Note: every value here is a machine-learned estimate of the named method's result; none was calculated or measured. Some random noise has been added.

With exchange and correlation described by estimated HSE06, the total binding energy (neutral cluster relative to all its separate neutral parts, positive if bound) for the vacancy-centred Ge3CV cluster in Si is 2.3 eV.
Estimated HSE06 predicts the overall binding energy for a single AlSn3V defect in silicon (remark: all defects neutral) to be about 4.04 eV.
In estimated HSE06, the pairwise binding energy associated with SiGe, ordered as zinc blende (the real alloy is random) with the S_i defect sitting right next to a single Nb atom replacing Ge (remark: all defects neutral) is 2.6 eV.
Estimated r2SCAN predicts the relaxed separation work for the Be(0001)/KBr(110) (rock salt structure) stack with Cl at 1/3 monolayer coverage between the layers (remark: not checked against measurements) to be about 0.0 J/m².
The estimated r2SCAN+rVV10 value of the relaxed separation work for the Fe(110)/Sn-ended 211 MAX-type Zr2SnC(0001) interface after the addition of F impurities at 5.8e14 cm⁻² (remark: this method has passed no lab check, and failed one on pairs that react) is 1.6 J/m².
For the nearest-neighbour pair of a single Li atom replacing Ga and the S_O substitutional defect in Ga2O3 (C2/m), estimated HSE06 gives the pair stabilization energy (energy saved by combining two neutral defects into a neutral complex) as 1.4 eV.
